Estimated by a model fitted to DFT

ML-r²SCAN+rVV10 predicts that orthorhombic PtGe2(010) on cubic Ir(111) has an interfacial work of separation of 3.3 J/m2.
ML-r²SCAN+rVV10 predicts that orthorhombic Pd7Se4(010) on orthorhombic PdSi(101) has an interfacial work of separation of 2.4 J/m2.
ML-r²SCAN+rVV10 predicts that cubic ZrRu(100) on monoclinic Pt3Si(11-1) has an interfacial work of separation of 4.64 J/m2.
ML-r²SCAN+rVV10 predicts that trigonal Pr2O2S(01-11) on tetragonal Sr3Ti2O7(001) has an interfacial work of separation of 0.96 J/m2.
ML-r²SCAN+rVV10 predicts that Fm-3m CaSe(100) on Fm-3m MgO(100) has an interfacial work of separation of 0.4 J/m2.
ML-r²SCAN+rVV10 gives cubic YP(100) on orthorhombic InGaN2(010) [wurtzite (10-10)] (remark: this method failed a lab check: work of separation) an interfacial work of separation of 1.35 J/m2.
ML-r²SCAN+rVV10 gives tetragonal NbP(001) on orthorhombic PbCl2(100) (remark: this method failed a lab check: work of separation) an interfacial work of separation of 1.79 J/m2.
ML-r²SCAN+rVV10 predicts that P4132 Ta3Al2C(110) on Fd-3m Y2Ti2O7(110) (remark: this method failed a lab check: work of separation) has an interfacial work of separation of 1.91 J/m2.
ML-r²SCAN+rVV10 gives cubic YSe(100) on cubic Mo3Ge(100) an interfacial work of separation of 2.05 J/m2.
ML-r²SCAN+rVV10 gives a film of TiN(001) on antifluorite-type Na2O(111) (remark: this method failed a lab check: a work of adhesion's change between two substrates) an interfacial work of separation of 0.42 J/m2.
ML-r²SCAN+rVV10 predicts that Pm-3n V3Ge(111) on R-3m RbLuO2(0001) (remark: this method failed a lab check: work of separation) has an interfacial work of separation of 0.42 J/m2.
ML-r²SCAN+rVV10 predicts that tetragonal TaP(101) on hexagonal Ti2AlN(0001) has an interfacial work of separation of 4.46 J/m2.
ML-r²SCAN+rVV10 predicts that cubic Nb3Au(111) on trigonal CaMg2N2(0001) (remark: this method failed a lab check: work of separation) has an interfacial work of separation of 2.52 J/m2.
ML-r²SCAN+rVV10 predicts that tetragonal NbRu(101) on hexagonal LiPd(10-10) has an interfacial work of separation of 3.79 J/m2.
ML-r²SCAN+rVV10 gives tetragonal TaP(103) on cubic BeTe(100) (remark: this method failed a lab check: work of separation) an interfacial work of separation of 1.09 J/m2.
ML-r²SCAN+rVV10 gives P21212 Pd7Se4(010) on I41md NbAs(103) an interfacial work of separation of 1.93 J/m2.
ML-r²SCAN+rVV10 gives rhombohedral Ni3S2(21-31) on orthorhombic LaLuO3(111) (remark: this method failed a lab check: work of separation) an interfacial work of separation of 1.11 J/m2.
ML-r²SCAN+rVV10 gives hexagonal NbSe2(0001) on rhombohedral LiPb(10-11) an interfacial work of separation of 1.52 J/m2.
ML-r²SCAN+rVV10 gives cubic VN(100) on hexagonal MoP(0001) an interfacial work of separation of 3.73 J/m2.
ML-r²SCAN+rVV10 predicts that tetragonal Zr5Te4(100) on cubic HfRu(100) has an interfacial work of separation of 2.82 J/m2.
ML-r²SCAN+rVV10 gives a film of CoAl(110) on TaN(110) (rock salt type) (remark: this method has passed no lab check, and failed one on pairs that react) an interfacial work of separation of 3.65 J/m2.
ML-r²SCAN+rVV10 gives cubic Sc3InN(100) on tetragonal Rb2CaH4(001) (remark: this method failed a lab check: work of separation) an interfacial work of separation of 0.74 J/m2.
ML-r²SCAN+rVV10 predicts that P4/nmm TaMoN(001) on P4/nmm PrOI(001) (remark: this method failed a lab check: work of separation) has an interfacial work of separation of 0.36 J/m2.
ML-r²SCAN+rVV10 predicts that cubic HoTe(100) on orthorhombic Zn2SnO4(001) [spinel (100)] (remark: this method failed a lab check: work of separation) has an interfacial work of separation of 2 J/m2.